These calculated values have been blurred a little, so none is exact

formula	symmetry	case	theory	remark	result
bulk 2H-tungsten diselenide	-	diffusion of interstitial Au, +1 charge state	approximate r2SCAN meta-GGA	r2SCAN's barrier changed by -0.12 eV from the smaller supercell to the larger, so it may not be converged in the cell's size	ΔEm for migration in the (0 0 1) plane 0.58 eV
wurtzite beryllia	-	Be monovacancy	approximate HSE06 hybrid DFT	-	(0/+1) defect level above the top of the valence band 1.26 eV
α-quartz silicon dioxide	P3221, no. 154	complex formed by H in an interstitial position and a Si monovacancy	approximate HSE06 hybrid DFT	v_Si–H_i(-1) may not be converged	(-2/-1) defect level above the top of the valence band 3.91 eV
w-aluminum nitride	-	complex formed by a Zr atom occupying an Al lattice site and a Ca atom occupying an Al lattice site	approximate HSE06 hybrid DFT	-	(0/+1) defect level above the top of the valence band 0.95 eV
zincite (zinc(II) oxide)	-	complex formed by an O monovacancy and a Na atom occupying a Zn lattice site	approximate HSE06 hybrid DFT	a level of Na_Zn may be missing	binding energy (neutral pair from neutral constituents, positive means attraction) 1.81 eV
alpha-gallium(III) nitride	-	complex formed by a Ga monovacancy and a Be atom occupying a Ga lattice site	approximate HSE06 hybrid DFT	Be_Ga–v_Ga can rearrange into a lower defect	(-2/-1) defect level above the top of the valence band 1.91 eV
diamond-cubic carbon	-	diffusion of interstitial Mg, +2 charge state	approximate r2SCAN meta-GGA	-	migration energy (Em) for three-dimensional transport 1.58 eV
rutile titania	-	diffusion of interstitial Al, +3 charge state	approximate HSE06 hybrid DFT	-	migration barrier along [0 0 1] 0.19 eV
beta-Ga2O3	C2/m	C on O's site next to Ge on Ga's site	approximate HSE06 hybrid DFT	C_O–Ge_Ga(+5) may not be converged; the host may rearrange around C_O–Ge_Ga(+5)	binding energy (C_O^{••••} + Ge_Ga^{•} ⇌ (C_O–Ge_Ga)^{•••••}, positive means attraction) -1.56 eV
monoclinic hafnia	-	complex formed by a Hf monovacancy and a Sn atom occupying a Hf lattice site	approximate HSE06 hybrid DFT	the host may rearrange around Sn_Hf–v_Hf(0); Sn_Hf–v_Hf can rearrange into a lower defect; the host may rearrange around v_Hf(0)	binding energy (Sn_Hf^{×} + V_Hf^{×} ⇌ (Sn_Hf–V_Hf)^{×}, positive means attraction) -0.8 eV
hexagonal lanthana	-	diffusion of the Cl_O-V_O complex, +3 charge state	approximate r2SCAN meta-GGA	The guest and the vacancy have formal charges of one sign, so they may repel, and be kept together only by the definition; In r2SCAN a form with the empty site further from the guest, or the host further rearranged, lies up to 0.2 eV below the lowest compact form	ΔEm for migration in the (0 0 1) plane 0.68 eV
GeO2	P42/mnm	Ta migration by the vacancy mechanism, rutile, on Ge's site, paired with a vacancy of Ge, charge -3	approximate r2SCAN meta-GGA	-	migration barrier along [0 0 1] 4.12 eV
beta-Si3N4	P63/m	Ti on Si's site next to a vacancy of Si	approximate HSE06 hybrid DFT	Ti_Si–v_Si(0) can rearrange into a lower defect; the host may rearrange around Ti_Si–v_Si(0); the host may rearrange around Ti_Si–v_Si(-1); Ti_Si–v_Si can rearrange into a lower defect	(-1/0) defect level above the top of the valence band 1.35 eV
magnesia	Fm-3m, no. 225	complex formed by a Mg monovacancy and a F atom occupying an O lattice site	approximate HSE06 hybrid DFT	-	binding energy (F_O^{•} + V_Mg^{•} ⇌ (F_O–V_Mg)^{••}, positive means attraction) 0.25 eV
zincblende cadmium telluride	-	diffusion of interstitial Cr, +1 charge state, unpaired electrons: 5	approximate r2SCAN meta-GGA	The lowest form's or the saddle's largest moves, in the smaller cell and then in HSE06, add up to over 0.8 Å, so HSE06's value is less sure	migration energy (Em) for three-dimensional transport 0.13 eV
h-BN	P63/mmc	O on N's site next to O on N's site	approximate HSE06 hybrid DFT	-	binding energy (neutral pair from neutral constituents, positive means attraction) 1.93 eV
corundum aluminum oxide	-	diffusion of interstitial Mn, +1 charge state	approximate r2SCAN meta-GGA	At the highest saddle the closed shell isn't the lowest electronic state; If the spin changes on the way, to 4 unpaired electrons, the barrier in r2SCAN could be as low as 2.69 eV; If the spin changes on the way, to 4 unpaired electrons, the barrier in HSE06 could be as low as 2.47 eV; If the spin changes on the way, to 2 unpaired electrons, the barrier in r2SCAN in the smaller cell could be as low as 3.43 eV	ΔEm for migration in the (0 0 1) plane 4.64 eV
4H-silicon carbide	-	diffusion of interstitial Sb, +3 charge state	approximate r2SCAN meta-GGA	-	ΔEm for migration in the (0 0 1) plane 3.98 eV
GaAs	F-43m	Sn migration by the interstitial mechanism, zinc-blende, charge +2	approximate r2SCAN meta-GGA	-	migration energy (Em) for three-dimensional transport 1.17 eV
IGZO	P2/m, no. 10	complex formed by a Ga monovacancy and a Li atom occupying a Zn lattice site, an ordered alloy	approximate HSE06 hybrid DFT	Li_Zn–v_Ga(-4) can rearrange into a lower defect; Li_Zn–v_Ga(-4) may not be converged; Li_Zn–v_Ga can rearrange into a lower defect; v_Ga can rearrange into a lower defect	binding energy (n-type limit, EF = Ec, positive means attraction) -1.1 eV
TiC	Fm-3m	Mg migration by the vacancy mechanism, rock-salt, on Ti's site, paired with a vacancy of Ti	approximate r2SCAN meta-GGA	The search reached its limit of time before it had tried every likely hop, so a lower path is likelier than usual; In r2SCAN the search met a form with two or more host atoms on other elements' sites, 3.7 eV under the path's top; The C atoms round a vacancy of Ti can bond to each other in many ways, of which a search meets only some	migration energy (Em) for three-dimensional transport 5.82 eV
tetragonal STO	-	complex formed by a Nb atom occupying a Ti lattice site and an Al atom occupying a Ti lattice site	approximate HSE06 hybrid DFT	sensitive to the host's soft mode; the perfect host can distort, which the reference lacks	binding energy (EF = Ev + Eg/2, positive means attraction) -0.07 eV
bixbyite indium(III) oxide	-	diffusion of interstitial Ru, +2 charge state	approximate HSE06 hybrid DFT	At the highest saddle the closed shell isn't the lowest electronic state; If the spin changes on the way, to 2 unpaired electrons, the barrier in r2SCAN could be as low as 2.16 eV	migration energy (Em) for three-dimensional transport 2.63 eV
garnet Y3Al5O12	-	diffusion of interstitial Cl, +1 charge state	approximate r2SCAN meta-GGA	-	migration energy (Em) for three-dimensional transport 1.43 eV
zincblende gallium(III) phosphide	-	diffusion of the La_Ga-V_Ga complex, -3 charge state	approximate r2SCAN meta-GGA	The r2SCAN search in 216 sites also met a path whose top is at only about 2.2 eV	migration energy (Em) for three-dimensional transport 2.61 eV
ordered Hf0.5Zr0.5O2	Pc, no. 7	complex formed by a N atom occupying an O lattice site and a C atom occupying an O lattice site, an ordered alloy	approximate HSE06 hybrid DFT	the host may rearrange around C_O–N_O(+7); C_O–N_O(+7) may not be converged; C_O–N_O(+5) may not be converged; a level of C_O–N_O may be missing	(+5/+7) defect level above the top of the valence band 0.65 eV
zincblende aluminum arsenide	-	diffusion of interstitial W, neutral	approximate HSE06 hybrid DFT	At the highest saddle the closed shell isn't the lowest electronic state; If the spin changes on the way, to 2 unpaired electrons, the barrier in r2SCAN could be as low as 2.65 eV	migration energy (Em) for three-dimensional transport 3.18 eV
C-type yttria	-	complex formed by an O monovacancy and an O monovacancy	approximate HSE06 hybrid DFT	at or just beyond a band edge in HSE06	(-3/-1) defect level below the bottom of the conduction band 0.11 eV
zircon-type hafnium orthosilicate	-	complex formed by a P atom occupying a Si lattice site and a La atom occupying a Hf lattice site	approximate HSE06 hybrid DFT	-	binding energy (La_Hf′ + P_Si′ ⇌ (La_Hf–P_Si)′′, positive means attraction) -0.19 eV
sinoite (disilicon dinitride oxide)	-	complex formed by an O antisite on the N site and a N antisite on the O site	approximate HSE06 hybrid DFT	-	binding energy (neutral pair from neutral constituents, positive means attraction) 3.05 eV
diamond-cubic germanium	Fd-3m, no. 227	complex formed by substitutional Si and substitutional B	approximate HSE06 hybrid DFT	-	binding energy (B_Ge′ + Si_Ge^{×} ⇌ (B_Ge–Si_Ge)′, positive means attraction) -0.14 eV
bulk 2H-tungsten disulphide	-	diffusion of interstitial Ge, +2 charge state	approximate HSE06 hybrid DFT	r2SCAN's barrier changed by -0.18 eV from the smaller supercell to the larger, so it may not be converged in the cell's size	ΔEm for migration in the (0 0 1) plane 1.09 eV